Estimates, from a fitted model

# ML-estimated static dielectric constant; ML-estimated enthalpy of formation from the elements [eV/at.]; ML-estimated melting point [K]
Rb2H2C4SBr2O2 (space group P21/c): 5.1, -0.75, 531
Ir0.4Cr0.6O2: 18.8, -1.53, 1687
Ni3 O6 Se1: 8.8, -1.17, 1623
Gd1 Ge2 O7 Y1: 11.3, -2.90, 1856
Gd2NbO7Y: 28.2, -3.62, 2265
Ca2 Fe6 Ge5 Mg1 O19: 10.9, -2.09, 1558
Cl1 I1 Sr1: 8.8, -2.44, 975
Cs1 La1 O3 Pd1: 13.4, -2.21, 1696
Ca1 N1 Nb1 O4 S1: 12.2, -2.17, 1272
BaHo2CaO5: 19.1, -3.59, 2330
Ag1 O12 P3 Ti2: 14.8, -2.61, 1347
Li2H2PbC8Br4O6: 6.6, -0.77, 622
Al4 Dy1 In3 O12: 15.4, -2.93, 1968
RbTl2Br3: 16.5, -1.23, 665
Ca2CoGe2O7: 12.4, -2.40, 1598
Fe2 O9 Se2: 9.8, -1.11, 964
lithium disulfide (LiS) (space group C2/m): 9.4, -1.14, 920
Ag3 As1 La4 Se9: 18.2, -1.42, 1371
Mg1 Rb1 Se4 V1: 8.7, -1.06, 990
Cu1 La2 Mn1 O6: 23.5, -2.74, 1854
Sm0.92Ga0.08ScO3: 23.5, -3.85, 2316
Ca1 Li1 O4 V1: 9.1, -2.82, 1541
BaTe0.25Mo0.75O4: 10.7, -2.53, 1687
Ho2Be2GeO7 melilite: 11.1, -3.23, 1977